A fitted model's guesses for possibly hypothetical materials (not first-principles results):

According to ML-r²SCAN+rVV10, ThP(100) on TaIr3(111) has a contact potential of -2.5 eV.